compound; symmetry; theory; result
LaMnCrO6; No. 163; ML-r2SCAN+U; electron DOS mass m_de 4.0 m_0
Mn3Ag; P63/mmc; ML-r²SCAN; μ_0M 0.108 T